Learned estimates of DFT results for materials that may not exist (not simulated directly)

With ML-r²SCAN+rVV10 shifted to the HSE06 gap, we obtain for Y6CrGe2Se14 [P1] a long-wavelength Δn of 0.090.
With ML-r²SCAN+U shifted to the HSE06 gap, we obtain for As2SiO4 [Pnma] a long-wavelength Δn of 0.116.
Calculations on RbRaRuO3 [C2/m] with ML-r²SCAN shifted to the HSE06 gap yield a long-wavelength Δn of 0.36.
With ML-r²SCAN shifted to the HSE06 gap, we obtain for LiCu4(AsO4)3 [C2/c] a long-wavelength Δn of 0.121.
With ML-r²SCAN shifted to the HSE06 gap, we obtain for Sr6Pb12BrN9Cl2F6 [C2/m] a long-wavelength Δn of 0.193.
With ML-r²SCAN+U shifted to the HSE06 gap, we obtain for Gd2Cd2NiSb3O14 [P-1] a long-wavelength Δn of 0.122.
With ML-r²SCAN+rVV10 shifted to the HSE06 gap, we obtain for Rb2Tl2InBrCl6 [C2/c] a long-wavelength Δn of 0.0254.
With ML-r²SCAN shifted to the HSE06 gap, we obtain for NaNdSiS4 [Pnma] a long-wavelength Δn of 0.061.
With ML-r²SCAN shifted to the HSE06 gap, we obtain for CdGaBO4 [I-4] a long-wavelength Δn of 0.0195.
Calculations on SrEuGe2Se4 [I-4] with ML-r²SCAN shifted to the HSE06 gap yield a long-wavelength Δn of 0.155.
Calculations on UGa3TeS7I2Cl8 [P-1] with ML-r²SCAN+rVV10 shifted to the HSE06 gap yield a long-wavelength Δn of 0.226.
Calculations on NiH10As4O16 [P-1] with ML-r²SCAN+U+rVV10 shifted to the HSE06 gap yield a long-wavelength Δn of 0.066.
Calculations on K5Sc2Al3H40N20 [P-1] with ML-r²SCAN+rVV10 shifted to the HSE06 gap yield a long-wavelength Δn of 0.028.
Calculations on CaBi2O4 [R-3m] with ML-r²SCAN+rVV10 shifted to the HSE06 gap yield a long-wavelength Δn of 0.121.
Calculations on Li3Cd2MnF9 [P-3m1] with ML-r²SCAN+U shifted to the HSE06 gap yield a long-wavelength Δn of 0.0106.
Calculations on Mg2SeSF12 [Cm] with ML-r²SCAN shifted to the HSE06 gap yield a long-wavelength Δn of 0.065.